Machine-learning estimates, not calculations

Crystal  Functional  Remark  Interfacial work of separation [J m⁻²]
ε-GaSe(0001) covered by CaZnF4(112)  surrogate r²SCAN+rVV10  -  0.34
P6/mmm YCu5(0001) on P-3m1 SiTe2(0001)  surrogate r²SCAN+rVV10  -  2.02
YScO3(100) covered by MgAu(110)  surrogate r²SCAN+rVV10  this method failed a lab check: work of separation  1.34
Sr3Sn2O7(100) covered by AgLaOS(001)  surrogate r²SCAN+rVV10  -  1.31
ZrMo2(100) covered by YB12(100)  surrogate r²SCAN+rVV10  -  5.73
AgTcO4(001) covered by TaON(100)  surrogate r²SCAN+rVV10  -  1.62
CoSi(110) covered by InTe(110)  surrogate r²SCAN+rVV10  -  1.44
PdSb2(100) covered by MoC(10-10)  surrogate r²SCAN+rVV10  -  1.98
Sc2O2S(0001) covered by NdCd(111)  surrogate r²SCAN+rVV10  this method failed a lab check: work of separation  1.04
CaMgC2O6(10-14) covered by Hf3Si2(110)  surrogate r²SCAN+rVV10  this method failed a lab check: work of separation  1.19
Cmcm Nb2B3(010) on P63/mmc Mg(0001)  surrogate r²SCAN+rVV10  -  2.67
La2SiO5(010) covered by Co2AlSi2(11-20)  surrogate r²SCAN+rVV10  this method failed a lab check: work of separation  1.07